Predictions of a model fitted to DFT for known or invented materials (not first-principles results).

WO$_{3}$(001)/CuInS$_{2}$(103) heterostructure by ML-r²SCAN+rVV10 with HSE06 band edges → valence band lineup (WO$_{3}$ measured from CuInS$_{2}$) -1.80 eV
amorphous Ta97Zr3 oxide by ML-r²SCAN+rVV10 (remark: a learned potential made the glass) → formation energy -3.04 eV atom⁻¹
PmPt2B2C (I4/mmm) by ML-r²SCAN → plasma frequency ω$_{p}$ 5.15 eV
Zn$_{5}$PdRh$_{4}$ (201) surface (P4/mmm, #123) by ML-r²SCAN → γ$_{surf}$ 1.90 J m-2
Ir$_{2}$NiHf (R$\bar{3}$m, #166) by ML-r²SCAN → plasma frequency ω$_{p}$ 3.98 eV
HfPtO$_{4}$ (Pnma, #62) by ML-r²SCAN → formation energy per atom -2.12 eV atom⁻¹
orthorhombic Nd₂AuB₁₀ (Pbam) by ML-r²SCAN → K$_{0}$ 179 GPa
AgTiGe$_{2}$ (Cmmm, #65) by ML-r²SCAN → predicted electronic band gap 0.00 eV
Ni$_{2}$W (P6$_{3}$/mmc, #194) by ML-r²SCAN, quasi-harmonic to first order → average linear CTE at 300 K (r2SCAN) 7.8 10⁻⁶/K
B8Mo8IrW3 (P4/mbm) by ML-HSE → predicted electronic band gap 0.00 eV
LuSiN2F (C2221) by ML-r²SCANh → formation energy per atom -2.34 eV atom⁻¹
amorphous Ge$_{14}$S$_{66}$Se$_{20}$ by an ML model of a learned potential → specific mass 2.61 g/cm3